Machine-learning estimates, not calculations

| Compound | Theory | Remark | Interfacial work of separation [J m⁻²] |
|---|---|---|---|
| ZrTe$_2$(0001) (P$\bar{3}$m1)/Sb$_2$TeSe$_2$(0001) (R3m) interface | ML-estimated r2SCAN+rVV10 | this method failed a lab check: work of separation | 0.33 |
| film of Ca(001) on VC(001) | ML-estimated r2SCAN+rVV10 | this method has passed no lab check, and failed one on pairs that react | 1.83 |
| HfRu(110) (Pm$\bar{3}$m)/LuMg(100) (Pm$\bar{3}$m) interface | ML-estimated r2SCAN+rVV10 | - | 3.06 |
| P-4m2 Ga2AsP(100) [zincblende (110)] on P4/nmm LaSF(001) | ML-estimated r2SCAN+rVV10 | - | 0.46 |
| F-43m GaP(100) on F-43m BP(110) | ML-estimated r2SCAN+rVV10 | - | 1.59 |
| Ti$_4$O$_5$(001) (I4/m)/CuNbO$_3$(110) (C2/m) interface | ML-estimated r2SCAN+rVV10 | this method failed a lab check: work of separation | 1.77 |
| Fm-3m NaCl(100) on Ima2 Ba2In2O5(100) | ML-estimated r2SCAN+rVV10 | - | 0.41 |
| ScSe(100) (Fm$\bar{3}$m)/NdSb(100) (Fm$\bar{3}$m) interface | ML-estimated r2SCAN+rVV10 | - | 0.81 |
| I4/mmm NbPd3(001) on Pm-3m YB6(110) | ML-estimated r2SCAN+rVV10 | - | 3.96 |
| ScTaO$_4$(110) (P2/c)/Ar(100) (Fm$\bar{3}$m) interface | ML-estimated r2SCAN+rVV10 | - | 0.15 |
| Ti$_5$Si$_3$(10$\bar{1}$1) (P6$_3$/mcm)/NaInS$_2$(10$\bar{1}$4) (R$\bar{3}$m) interface | ML-estimated r2SCAN+rVV10 | this method failed a lab check: work of separation | 2.2 |
| MnSb(10$\bar{1}$1) (P6$_3$/mmc)/Li(110) (Im$\bar{3}$m) interface | ML-estimated r2SCAN+rVV10 | - | 2 |
| AlO$_2$H(100) (Pnma)/GaF$_3$(11$\bar{2}$0) (R$\bar{3}$c) interface | ML-estimated r2SCAN+rVV10 | - | 1.72 |
| Y$_2$BiO$_2$(001) (I4/mmm)/LiRhO$_2$(10$\bar{1}$4) (R$\bar{3}$m) interface | ML-estimated r2SCAN+rVV10 | this method failed a lab check: work of separation | 3.29 |
| Ni$_3$Sn$_4$(100) (C2/m)/ZnP$_2$(001) (P4$_3$2$_1$2) interface | ML-estimated r2SCAN+rVV10 | this method failed a lab check: work of separation | 1.79 |
| P42/nmc HgI2(001) on F-43m YNiBi(110) | ML-estimated r2SCAN+rVV10 | - | 1.38 |